- copper-zirconium-aluminum metallic glass (61 at.% Cu, 25 at.% Zr and 14 at.% Al): ML-DFT (r2SCAN) (remark: a learned potential made the glass) formation energy -0.15 eV/atom
- a-Si-Al-B-O (cation ratio Si:Al:B = 65:24:11): ML-r2SCAN+rVV10 (remark: a learned potential made the glass) formation energy -2.94 eV/atom
- amorphous Ge12Te43As45: ML-r2SCAN+rVV10 (remark: a learned potential made the glass) formation energy 0.10 eV/atom
- amorphous germanium-tellurium-selenium (13 at.% Ge, 9 at.% Te and 78 at.% Se): ML-r2SCAN+rVV10 (remark: a learned potential made the glass) formation energy -0.02 eV/atom
- a-Zr-Ta-Ba-O (cation ratio Zr:Ta:Ba = 63:27:10): ML-r2SCAN+rVV10 (remark: a learned potential made the glass) formation energy -3.48 eV/atom
- amorphous Ge89W11 oxide: ML-r2SCAN+rVV10 (remark: a learned potential made the glass) formation energy -1.78 eV/atom
- amorphous cobalt-silicon-carbon (8 at.% Co, 41 at.% Si and 51 at.% C, ρ = 2.334 g/cm³): ML-r2SCAN+rVV10 (remark: a learned potential made the glass) formation energy 0.36 eV/atom
- a-Ta-Ga-La-O (cation ratio Ta:Ga:La = 74:17:9): ML-r2SCAN+rVV10 (remark: a learned potential made the glass) formation energy -2.96 eV/atom
- amorphous tungsten-nitrogen (78 at.% W and 22 at.% N): ML-DFT (r2SCAN) (remark: a learned potential made the glass) formation energy 0.20 eV/atom
- a-Hf-Bi-Si-O (cation ratio Hf:Bi:Si = 65:17:18): ML-r2SCAN+rVV10 (remark: a learned potential made the glass) formation energy -3.22 eV/atom
- tantalum-gallium-arsenic metallic glass (68 at.% Ta, 26 at.% Ga and 6 at.% As): ML-r2SCAN+rVV10 (remark: a learned potential made the glass) formation energy -0.07 eV/atom
- iron-chromium-zinc metallic glass (73 at.% Fe, 14 at.% Cr and 13 at.% Zn): ML-DFT (r2SCAN) (remark: a learned potential made the glass) formation energy 0.21 eV/atom
- amorphous As8S64Te24Se4: ML-r2SCAN+rVV10 (remark: a learned potential made the glass) formation energy 0.10 eV/atom
- amorphous boron-nitrogen (47 at.% B and 53 at.% N, ρ = 2.166 g/cm³): ML-r2SCAN+rVV10 (remark: a learned potential made the glass) formation energy -0.96 eV/atom
- a-Hf-Al-B-O (cation ratio Hf:Al:B = 75:13:12): ML-r2SCAN+rVV10 (remark: a learned potential made the glass) formation energy -3.55 eV/atom
- amorphous germanium-silicon-tellurium (9 at.% Ge, 41 at.% Si and 50 at.% Te): ML-r2SCAN+rVV10 (remark: a learned potential made the glass) formation energy 0.07 eV/atom